| Crystal | Space group | Case | Method | Remark | Result |
|---|---|---|---|---|---|
| Zr2FeP | P21/m | - | ML-r2SCAN meta-GGA | - | plasma energy 2.18 eV |
| Br solute in Al at 800 K | - | - | ML-r2SCAN meta-GGA | - | free energy of solute segregation to grain boundaries -1.60 eV |
| CaZnBr4(001) slab | Pnma | from the bulk band edges | ML-r2SCAN+rVV10 | - | ionization potential (IP) 7.62 eV |
| amorphous Bi0.42As0.11B0.37Se0.1 | - | - | ML-r2SCAN+rVV10 | a learned potential made the glass | material density 6.97 g cm⁻³ |
| Ca12Fe2CuAg9(103) slab | I4mm | - | ML-r2SCAN meta-GGA | - | vacuum work function 2.80 eV |
| Sr4Pt2Al3 | C2/m | - | ML-r2SCAN meta-GGA | - | rigidity modulus 19.4 GPa |
| Sc6ZnTe2(101) slab | Pnma | - | ML-rev-vdW-DF2 | - | vacuum work function 3.41 eV |
| Ta5Ho5Sb2 | C2/m | - | ML-r2SCAN meta-GGA | - | B0 92 GPa |
| monolayer Bi2Te3 on TaN(110) | - | - | ML-r2SCAN+rVV10 with HSE06 band edges | this method failed a lab check | n-type Schottky barrier height -0.68 eV |
| Ca2Ac2TiCO2N2 | R3m | - | ML-r2SCAN meta-GGA | - | B0 120 GPa |
| Tl3NpTe4 | Cmmm | - | ML-r2SCAN+rVV10 | - | predicted E_gap 0.00 eV |
| SrMnO2Se(310) slab | Cmcm | from the bulk band edges | ML-HSE06 hybrid DFT | - | ionization potential (IP) 5.70 eV |
| CsY3Ru8Ge4Si2Sn2 | P4mm | - | ML-r2SCAN meta-GGA | - | formation energy per atom -0.62 eV atom⁻¹ |
| Cu2CdSiSeS3 | Cm | point defect Pd_Cd | ML-r2SCAN with HSE06 band edges | further charges may be stable | E(-/0) - E_VBM 0.95 eV |
| Zn2GaPN4(110) slab | Pmn2_1 | - | ML-r2SCAN meta-GGA | - | specific surface energy 1.41 J m⁻² |
| P63/mmc PtSb(10-10) on R-3 CaSnO3(0001) | - | - | ML-r2SCAN+rVV10 | this method failed a lab check | separation work 0.41 J m⁻² |
| MgTh2N3 | Immm | - | ML-r2SCAN meta-GGA | - | plasma energy 3.14 eV |
| R-3 CaSnO3 (10-14)/Im-3m W (110) | - | - | ML-r2SCAN+rVV10 | this method failed a lab check | separation work 2.90 J m⁻² |
| Sn3GeS8 | R-3m | point defect V_S×, under sulfur-rich conditions | ML-r2SCAN+rVV10 | - | energy of formation 1.81 eV |
| TlHgI3 | P-1 | (1-21) surface, from the bulk band edges | ML-HSE06 hybrid DFT | - | ionization potential (IP) 6.37 eV |
| MgTiN2 | Pna2_1 | - | ML-r2SCAN meta-GGA | - | total (electronic + ionic) dielectric constant 12.7 |
| ZrS3 monolayer/Ag (111) interface | - | - | ML-r2SCAN+rVV10 | - | unrelaxed interfacial cleavage energy 0.69 J m⁻² |
| Mg2Zr3AlNi3C2(51-2) slab | C2/m | - | ML-r2SCAN meta-GGA | - | vacuum work function 3.79 eV |
| F-43m BP (111)B on a Fm-3m SrSe (100) substrate | - | - | ML-r2SCAN+rVV10 with HSE06 band edges | - | valence band step from SrSe to BP 1.19 eV |